ML-r2SCAN gives the (103) surface of HfZr2InN (P4/mmm) an adsorption energy of F by r2SCAN of -2.84 eV.

ML-r2SCAN+rVV10 with HSE06 band edges predicts that a TiAl(101) coating on Sc2Si2O7(111) has an electron barrier of 1.70 eV.